{"formula": "Ca2HgBr6", "sg": "C2/m, No. 12", "xc": "ML-HSE06", "estimated electronic band gap [eV]": 3.14}
{"formula": "junction between In0.625Al0.375As and InAs0.8125P0.1875, pseudomorphic on InP(110)", "xc": "ML-HSE06 + SOC", "remark": "this method failed a lab check", "valence band lineup (In0.625Al0.375As measured from InAs0.8125P0.1875) [eV]": -0.24}
{"formula": "GaAl4As5", "sg": "Cmc21", "case": "temperature: 300", "xc": "ML-r2SCAN", "directionally averaged lattice thermal conductivity κ_l at 300 K for a monoisotopic composition (Peierls–Boltzmann equation, r2SCAN) [W/(m K)]": 41}
{"formula": "MnScInF6", "sg": "P312", "xc": "ML-r2SCAN+U and HSE06", "optical permittivity ε_opt": 2.42}
{"formula": "junction between AgTaO3 and KTa0.5Sb0.5O3, pseudomorphic on NaNbO3(001)", "xc": "an ML model of a dielectric-dependent hybrid + SOC", "remark": "this method failed a lab check", "valence band lineup (AgTaO3 measured from KTa0.5Sb0.5O3) [eV]": 1.33}
{"formula": "HfO2–Au3Lu interface, with 7 interfacial O atoms per nm²", "xc": "ML-r2SCAN", "remark": "a learned potential made the glass", "work of adhesion W_ad for rigid separation [J/m2]": 4.30}
{"formula": "Cu2Se3", "sg": "Pnnm", "case": "Se migration by the interstitial mechanism, path: the easiest", "xc": "ML-r2SCAN+rVV10 on a learned potential's paths", "migration barrier [eV]": 0.32}
{"formula": "Fr2KI3", "sg": "P-3m1, No. 164", "xc": "ML-r2SCAN+rVV10", "hole effective mass [m_e]": 3.15}